Surrogate-model predictions

{"compound": "P6₃/mmc TiSe (101̄0) on a Fm3̄m Ni (111) substrate", "method": "ML-r²SCAN+rVV10", "work per unit area to separate the interface into two free surfaces [J/m²]": 2.7}